Estimated by a model fitted to DFT

Within ML-predicted HSE06, palladium in place of one silicon atom paired with an extra, interstitial sodium atom in diamond cubic Si is found to have an energy lowering upon pairing, Pd_Si(-1) + Na_i(+1) → Pd_Si–Na_i(0) of 0.57 eV.
Within surrogate HSE06, Si in interstitial configuration [-2] in CdTe (zinc-blende) is found to have a migration barrier of 0.9 eV.
Within ML-predicted HSE06, the Ni_i defect directly beside substitutional Ta on the Ga site in cubic GaAs (remark: shallow levels aren't counted) is found to have a transition level above valence band (+1/0) of 0.87 eV.
Within ML-predicted HSE06, Ge substituting for Si with the Mn-on-Si substitution as its nearest neighbour in β-Si3N4 (P63/m) (remark: shallow levels aren't counted) is found to have a transition level above valence band (0/-1) of 2.1 eV.